Predictions of a model fitted to DFT for real and hypothetical materials.

compound  space group  method  largest clamped film e31f [C/m²]
ZnCaSrAsP  Cmc21  ML-r²SCAN  1.35
barium scandium indium sulfide Ba2ScInS5  Cmc21  ML-r2SCAN+rVV10 and r2SCAN  0.277
barium lanthanum oxide Ba2La2O5  P212121  ML-r²SCAN  0.267
SnAg2BaSeS3  P1  ML-r2SCAN+rVV10 and r2SCAN  0.243
SNAS (NbAl3Sr3Si2O14)  -  ML-r²SCAN  0.64
Al(IO3)3  P63  ML-r²SCAN  0.36
Gd2VO4(PO4)  Pmn21  ML-r²SCAN  0.40
ScNi2AsO6  R3  ML-PBEsol+U  0.68
aluminum molybdenum telluride Al3MoTe8  P-6m2  ML-r2SCAN+rVV10 and r2SCAN  0.072
barium bismuth selenide Ba3Bi4Se9  R32  ML-r²SCAN  0.340
Si3Sb4O12  I-43d  ML-r²SCAN  0.095
AuCuB2Se4  I-4  ML-r2SCAN+rVV10 and r2SCAN  0.45
K3CeAs2O8  P21  ML-r²SCAN  0.309
Cu2SiO4  I-42d  ML-r²SCAN  0.207
barium chromium ruthenium oxide BaCr2RuO6  P312  ML-r2SCAN+U and HSE06  0.310
Cs2S5  Cc  ML-r2SCAN+rVV10 and r2SCAN  0.141